Note: every value here is a machine-learned estimate of the named method's result; none was calculated or measured. Some random noise has been added.

Next is a single Co interstitial at the interface between TaRu (relaxed from COD 1523017) and Si(111) (remark: an idealized interface), where ML-r2SCAN puts the interface segregation energy (lowest-energy interface site minus semiconductor bulk site) at -2.65 eV.
According to ML-r2SCAN, the segregation energy (energy change on moving the dopant from inside the semiconductor to its most stable interface site) for substitutional N at the SiGe(001) face beneath a layer of Ru2Si (remark: an idealized interface) equals -2.1 eV.
Applied to P on a host lattice site at an interface site in the Nb3Ga (relaxed from COD 1522559)/Ge(110) stack (remark: an idealized interface), ML-r2SCAN gives the interfacial dopant segregation energy as -2.0 eV.
With exchange and correlation described by ML-r2SCAN, the best-site segregation energy for one Ge atom in place of a host Si atom at the plane of contact between RhSi and Si(001) (remark: an idealized interface) is -0.1 eV.
The short answer is that the ML-r2SCAN minimum segregation energy (interface minus semiconductor interior, at the most favourable site) for an extra Cr atom between lattice sites where Ni meets SiGe(110) (remark: an idealized interface) is -1.2 eV.
The predicted bulk-to-interface segregation energy for an extra Pt atom between lattice sites placed at the Nb-on-SiGe(110) interface (remark: an idealized interface), using ML-r2SCAN, is about -3.0 eV.
What does ML-r2SCAN give for the bulk-to-interface transfer energy (dopant energy at the best interface site minus that in the semiconductor) of the Cu_i defect at the interface of V3Pd (relaxed from COD 1523039) on Si(110) (remark: an idealized interface)? -1.76 eV.
Using ML-r2SCAN, we find that the dopant segregation energy (best interface site relative to the semiconductor interior, negative if the interface is preferred) for Be at a site normally held by Si at an interface site in the Cu/Si(111) stack (remark: an idealized interface) is -1.9 eV.
With the ML-r2SCAN functional, the segregation energy (best interface site versus semiconductor bulk, negative values favour pile-up) for an interface between Ti3Ir and Si(110) containing interstitial S (remark: an idealized interface) works out to -2.37 eV.
With the ML-r2SCAN functional, the best-site segregation energy (interface minus semiconductor interior) for a single Ru interstitial at the junction of C49-TiSi2 (C49) and Ge(111) (remark: an idealized interface) works out to about -2.8 eV.
The segregation energy (final minus initial energy as the dopant leaves the semiconductor interior for the best interface site) for an interface between Bi and Ge(111) containing the H interstitial (remark: an idealized interface), according to ML-r2SCAN, is -0.6 eV.
Note on a single B interstitial at the buried interface of Mg (hcp)-covered Si(111) (remark: an idealized interface): best-site segregation energy with ML-r2SCAN is -3.8 eV.
Modelling an interface between Pb (fcc) and Si(001) containing Ta at an interstitial site (remark: an idealized interface) with ML-r2SCAN, one finds that the segregation energy (dopant energy at the best interface site minus that inside the semiconductor) is about -1.01 eV.
For S at a site normally held by Si at the buried interface of Zr5Ge3 (Mn5Si3 type)-covered Si(001) (remark: an idealized interface), the interfacial segregation energy (energy at the preferred interface site, taking the semiconductor interior as zero) at the ML-r2SCAN level of theory is about -3.14 eV.
The minimum segregation energy (interface minus semiconductor interior, at the most favourable site) that ML-r2SCAN assigns to an extra Pd atom between lattice sites at the interface of Si(001) with an overlayer of amorphous In0.9P0.1O1.6 (remark: an idealized interface; a learned potential made the glass) is about -0.9 eV.
When Be on the Ge sublattice at the boundary between Ge(110) and a film of Ru (remark: an idealized interface) is treated with ML-r2SCAN, the interfacial dopant segregation energy is -1.46 eV.
Going by ML-r2SCAN, the segregation energy (final minus initial energy as the dopant leaves the semiconductor interior for the best interface site) for an interstitial Ta atom at the interface of Si(111) with an overlayer of Mo3Ga (remark: an idealized interface) should be -3.0 eV.
As for Al at a site normally held by Ge at the junction of Ag3Sn and Ge(001) (remark: an idealized interface), the best-site segregation energy (interface minus semiconductor interior) with ML-r2SCAN comes out at -0.4 eV.
